Estimates from a network trained on simulations (not simulated directly):

| Formula | Functional | Interfacial energy [J m-2] |
|---|---|---|
| ZnTe (001) contacted by Y5Ge3 | ML-DFT-r2SCAN | -0.61 |
| Ga2AsP (110) contacted by PdTe2 | ML-DFT-r2SCAN | 0.65 |
| La2Sn5 on InAlP2(001) | ML-DFT-r2SCAN | -0.09 |
| InAlAs2 (110) contacted by Y2In | ML-DFT-r2SCAN | -1.29 |
| InGaP2 (001) contacted by TiNi2Ga | ML-DFT-r2SCAN | 0.32 |
| Zr2Rh on c-BN(110) | ML-DFT-r2SCAN | 2.42 |
| AlAs (001) contacted by ErGa2 | ML-DFT-r2SCAN | 0.27 |
| Pd3Pb on AlGaN2(10-10) | ML-DFT-r2SCAN | 1.80 |